This document contains no calculations or measurements, only machine-learned estimates of what each named method would give. Some random noise has been added.

For reference, the ML-estimated HSE06 hybrid DFT neutral-interstitial binding energy for the N_i defect attached to a vacancy whose nearest neighbours include three Al in diamond-cubic Ge (Fd-3m) is about 5.4 eV.
For the binding energy of the complex for neutral pair from neutral constituents (energy released on pairing) of the F-H pair (F_i–H_Ge) in zinc-blende SiGe (ordered arrangement of the alloy atoms), ML-estimated HSE06 hybrid DFT yields 2.3 eV.
If you need the vacancy-dopant cluster binding energy (amount by which the neutral cluster lies below all its isolated neutral parts) for a single BiBe3V defect in diamond cubic Si (Fd-3m), ML-estimated HSE06 hybrid DFT gives 7.0 eV.
ML-estimated HSE06 hybrid DFT predicts the pairing energy (neutral pair from neutral constituents, positive = bound) for Ru on Si's site next to interstitial O in diamond cubic Si (Fd-3m) to be 0.3 eV.
The entry for the La(Si)-O(i) associate in diamond cubic Si records the ML-estimated HSE06 hybrid DFT binding energy Eb for neutral defects (energy released on pairing) as 1.4 eV.
For the sodium-gold pair (Na_Ge–Au_Si) in zinc-blende SiGe (ordered alloy), we find the ML-estimated HSE06 hybrid DFT complex binding energy (neutral pair from neutral constituents, positive if bound) to be about 1.6 eV.
ML-estimated HSE06 hybrid DFT | the Cu_i–Sb_Si complex in zinc-blende GeSi (long-range-ordered alloy) | binding energy (positive if they attract) (between neutral defects) | about 0.7 eV
Method: ML-estimated HSE06 hybrid DFT; property: sequential binding energy (energy with which the preformed neutral cluster holds one further neutral interstitial); structure: interstitial niobium trapped by the vacancy-centred CV cluster in Si-I; value: about 3.90 eV.
Next is a Ti–Cl defect pair ($\mathrm{Ti_{i}}$–$\mathrm{Cl_{i}}$) in diamond-cubic Ge, where ML-estimated HSE06 hybrid DFT puts the binding energy (positive means attraction) for neutral pair from neutral constituents at about 0.6 eV.
In the ML-estimated HSE06 hybrid DFT description of the F(Si)–Mn(Si) center in Si, the binding energy (positive if they attract) (between neutral defects) is 2.01 eV.
